Surrogate-model predictions for known or invented materials (not first-principles results).

Calculations on Al2Ca3Si4Zn6 [P-4] with ML-r2SCAN+rVV10 yield a bulk modulus B_0 of 74 GPa.

Calculations on AgBi2Sc6 [P-62m] with ML-r2SCAN yield a bulk modulus B_0 of 70 GPa.

Calculations on Pt2RhBi3 [P63/mcm] with ML-r2SCAN+rVV10 yield a bulk modulus B_0 of 128 GPa.

Calculations on ScGa3N4 [Cm] with ML-r2SCAN+rVV10 yield a bulk modulus B_0 of 180 GPa.

Calculations on Al6Ge3Pd6Sb3Zr5 [R3m] with ML-r2SCAN yield a bulk modulus B_0 of 119 GPa.

With ML-r2SCAN, we obtain for Al2Rh4Y [I4/mmm] a bulk modulus B_0 of 172 GPa.

Calculations on CaF6Mg2 [C2/m] with ML-r2SCAN yield a bulk modulus B_0 of 69 GPa.

Calculations on Ge2O16Se3Te3 [P321] with ML-r2SCAN yield a bulk modulus B_0 of 36.2 GPa.

With ML-r2SCAN, we obtain for Au4CePd7 [P-1] a bulk modulus B_0 of 150 GPa.

With ML-r2SCAN, we obtain for Co7La8Nb3Ru [R3] a bulk modulus B_0 of 68 GPa.

With ML-r2SCAN, we obtain for N3Nb2Sc [P2/m] a bulk modulus B_0 of 288 GPa.

Calculations on As6Li2Si7 [C2/m] with ML-r2SCAN+rVV10 yield a bulk modulus B_0 of 35.1 GPa.

Calculations on Pt5Sn [P6/mmm] with ML-r2SCAN yield a bulk modulus B_0 of 225 GPa.

Calculations on Cr3Ga6HoNd2O18 [R-3] with ML-r2SCAN yield a bulk modulus B_0 of 206 GPa.

With ML-r2SCAN, we obtain for Sr2RuNbO6 [I4/m] a bulk modulus B_0 of 186 GPa.

With ML-r2SCAN, we obtain for LaDy2Al9O18 [C2/m] a bulk modulus B_0 of 173 GPa.